Machine-learning estimates, not calculations

Crystal & Symmetry & Case & Theory & Remark & Result \\
\hline
o-HfO$_{2}$ & #29 & $\mathrm{Be_{i}}$–$\mathrm{Ta_{Hf}}$ & ML-HSE & shallow levels aren't counted & transition level ε(−4/−3) measured from the VBM 5.62 eV \\
zinc blende SiC & - & $\mathrm{O_{i}}$–$\mathrm{Cl_{C}}$ & surrogate HSE & - & pair binding energy (positive means attraction) for ($\mathrm{Cl_{C}}$-$\mathrm{O_{i}}$)$^{•}$ formed from $\mathrm{Cl_{C}}^{•}$ + $\mathrm{O_{i}}^{×}$ 0.43 eV \\
bixbyite In2O3 & Ia-3 & vacancy of O next to interstitial K & ML-predicted HSE & - & pair binding energy (positive means attraction) for ($\mathrm{V_{O}}$-$\mathrm{K_{i}}$)$^{•••}$ formed from $\mathrm{V_{O}}^{••}$ + $\mathrm{K_{i}}^{•}$ -0.59 eV \\
AlN & - & $\mathrm{O_{i}}$–$\mathrm{Si_{N}}$ & estimated HSE & shallow levels aren't counted & transition level ε(−3/−1) measured down from the CBM 1.38 eV \\
GaN & - & $\mathrm{N_{i}}$–$\mathrm{Ni_{Ga}}$ & surrogate HSE & shallow levels aren't counted & transition level ε(−2/−1) measured from the VBM 3.2 eV \\